# Learned estimates of DFT results (not first-principles results)

When a vanadium-for-Y substitution in BaY2Si2O7F2 [#2] (at the chemical potential limit most favorable to the defect) is calculated with ML-r2SCAN with HSE06 band edges (remark: further charges may be stable), the formation energy with Fermi level in mid gap is 1.16 eV.
We ran ML-HSE06 on Ba3HfO5 [#129] and found that its predicted band gap is 4.13 eV.
We ran ML-r2SCAN with hybrid band edges on the a-Mg0.8Al0.2O1.1/gallium nitride interface (remark: a learned potential made the glass; this method failed a lab check) and found that its electron barrier is 1.25 eV.
When Ca4MnAsRuO4 [#129] is calculated with ML-r2SCAN, the shear modulus is 64 GPa.
When a fcc rhodium(111) contact to tetragonal magnesium silicon arsenide (110), lattice match 2 is calculated with ML-r2SCAN+rVV10 with HSE06 band edges (remark: this method failed a lab check), the electron barrier is 0.67 eV.
We ran ML-DD-RSH-CAM on an O-for-N substitution in CaCN2 [#166] (remark: further charges may be stable) and found that its transition level above valence band (+1/0) is 4.16 eV.
We ran an ML model of the study of a defect (r2SCAN, against HSE06's band edges, with one trapped carrier's self-interaction removed) on a Na-for-Ca substitution in Ca3SnSe4 [#65] (remark: further charges may be stable) and found that its defect's formation energy in mid-gap, under the growth that favours it is -0.74 eV.
We ran ML-r2SCAN on Tb21Al3FeAs6Ru [#119] and found that its formation energy is -0.77 eV/atom.
We ran ML-r2SCAN on the interface between Pb3Sn and a-HfO2 (remark: a learned potential made the glass) and found that its unrelaxed work of separation is 0.28 J/m².
When W0.71Mo0.16Ta0.13 glass is calculated with ML-r2SCAN (remark: a learned potential made the glass), the density is 16.36 g/cm³.
When CaCdIn4Se4S4 [F-43m] is calculated with ML-r2SCAN, the electronic permittivity by r2SCAN is 6.73.
When Co0.78Sc0.06B0.16 glass is calculated with ML-r2SCAN (remark: a learned potential made the glass; the modulus is about 15% above a fully relaxed glass's), the Young's modulus is 159 GPa.